About these data: all values are estimated by a machine-learned model of the named method and are neither calculated nor measured. Some random noise has been added.

With exchange and correlation described by ML-DFT-HSE06, the binding energy (energy cost of separating the pair) for neutral pair from neutral constituents for a vacancy of Si next to Ge on Zr's site in ZrSiO4 (I41/amd) is 1.25 eV.
The short answer is that the ML-DFT-HSE06 Eb (neutral defects, energy released on pairing) for a ruthenium–zirconium defect pair (Ru_{i}–Zr_{i}) in ceria (CeO2) is 0.1 eV.
In the case of substitutional carbon on the oxygen site complexed with the copper interstitial in rutile SnO2 (No. 136), the Eb (> 0 is attractive) for neutral pair from neutral constituents from ML-DFT-HSE06 is 2.7 eV.
Checked the ML-DFT-HSE06 complex binding energy (energy released on pairing) for neutral defects for Au on B's site next to Y on B's site in cubic BAs (F-43m) and got 0.6 eV.
If you need the binding energy (positive if they attract) (between neutral defects) for a defect pair of Ti-site Ga and a Ti vacancy in anatase TiO2, ML-DFT-HSE06 gives -1.0 eV.
In this work, the binding energy (positive if they attract) (between neutral defects) for a Ge–Mn defect pair (Ge_Ga–Mn_Ga) in gallium antimonide (GaSb) at the ML-DFT-HSE06 level is 0.9 eV.
If you need the binding energy (neutral pair from neutral constituents, isolated defects minus complex) for Ge<sub>Si</sub>–Al<sub>i</sub> in quartz (SiO<sub>2</sub>) (P3<sub>2</sub>21), ML-DFT-HSE06 gives 3.2 eV.
Property: binding energy (positive if they attract) (between neutral defects); system: the (Li_Si–Se_O) defect complex in sinoite (Si₂N₂O); ML-DFT-HSE06 value: about 2.87 eV.
